Approximate values from a learned model for real and hypothetical materials (not calculations):

[ML-r2SCAN+rVV10] TiN(001) on PtSi(011) (MnP structure) (remark: this method failed a lab check): work of separation = 1.62 J/m²
[ML-r2SCAN] Au5Sn deposited on Ge(110): interface energy = 0.37 J/m²
[an ML model of a learned potential] amorphous Ge89Ti11 oxide: density = 3.18 g/cm³
[ML-r2SCAN] Mg2ZrO4 in C2/m, (10-1) face: ionization potential = 6.12 eV
[ML-r2SCAN] TmHg3 in Pm-3m: formation energy = -0.39 eV/atom
[ML-r2SCAN+rVV10 on a learned potential's paths] Mg15PtS16 in Im-3m, Pt migration by the interstitial mechanism, charge: 2, path: the easiest: migration barrier = 1.03 eV
[ML-r2SCAN] ZrSc8MoN10 in R3m, (11-23) face: work function = 2.82 eV
[ML-r2SCAN with HSE06 band edges] CuInO2 in P6_3/mmc, H interstitial defect (remark: further charges may be stable): transition level above valence band (+1/0) = 0.98 eV
[ML-r2SCAN+rVV10] amorphous Al44Si29Mg17Hf10 oxynitride with 72% N (remark: a learned potential made the glass): Young's modulus = 192 GPa
[ML-r2SCAN+rVV10] amorphous Zn18.8Ga12.9Si6.3Ge3.8O58.2 (remark: a learned potential made the glass): density = 4.71 g/cm³
[ML-HSE06] CsZnAlSb2 in I-4m2: predicted band gap = 0.62 eV
[ML-HSE06] Ge4Zr3TiO12 in Pm: electronic permittivity = 4.67
[ML-r2SCAN] Ni2Cu in P6/mmm: predicted band gap = 0.00 eV
[ML-r2SCAN+rVV10 with HSE06 band edges] BaTh2ZnP4 in Cmcm, vacancy on the Ba sublattice, defect formation energy minimized over growth conditions (remark: further charges may be stable): formation energy with Fermi level in mid gap = 2.52 eV
[ML-r2SCAN0] Zn2Ge3O8 in P4332: electronic permittivity = 3.34
[ML-r2SCAN with HSE06's shift] amorphous Na3S7 (remark: a learned potential made the glass; this method failed a lab check): predicted Tauc gap = 2.51 eV
[an ML model of a learned potential] amorphous Ta–Si–La–O–N (18.9 at.% Ta, 10.5 at.% Si, 5.6 at.% La, 41.6 at.% O and 23.4 at.% N): density = 6.09 g/cm³
[ML-r2SCAN+U] ZnNi9S10 in P-1, 300 K: isotopically pure lattice thermal conductivity = 5.0 W/(m K)
[ML-r2SCAN+rVV10] amorphous Co49Al28Si23 oxide (remark: a learned potential made the glass): formation energy = -2.51 eV/atom
[ML-r2SCAN] Os3Ni/a-Al2O3 gate stack (remark: a learned potential made the glass; this method failed a lab check): effective work function = 4.56 eV
[an ML model of a learned potential] amorphous Si17Ga19Se64: density = 3.80 g/cm³
[ML-r2SCAN] FeNbO4 in I4_1md, (100) face: ionization potential = 7.26 eV
[ML-r2SCAN+rVV10] Ti2CSe in P6_3/mmc, (0001) face: work function = 5.25 eV
[ML-r2SCAN+rVV10 with HSE06 band edges] ScAlN2(110) [wurtzite (10-10)]/CaGeN2(001) interface, coincidence cell 2: valence offset (film less substrate) = -0.22 eV
[ML-r2SCAN+rVV10] Pa4Ta3NbSe4 in P4/nmm, (001) surface: surface energy = 0.50 J/m2
[ML-r2SCAN] amorphous Ti82B7P6Zr5 (remark: a learned potential made the glass): density = 4.70 g/cm³
[ML-r2SCAN] NaYI4 in P2/c, (120) face: surface energy = 0.12 J/m2
[ML-r2SCAN] Sc4RhNi2In in R-3m: formation energy = -0.58 eV/atom
[ML-r2SCAN] Hf2GeSe2 in R-3m: predicted band gap = 0.00 eV
[ML-r2SCAN+rVV10] Mg(OH)F in P1: bulk modulus = 66 GPa
[ML-r2SCAN+rVV10] amorphous Si64Al28Ca8 oxide (remark: a learned potential made the glass): formation energy = -3.06 eV/atom
[ML-r2SCAN] amorphous SiO2/HfO2 stack with an oxide layer whose cations are 75% scandium and 25% indium (remark: a learned potential made the glass; this method failed a lab check; the HfO2 is largely crystalline): threshold shift = -0.115 V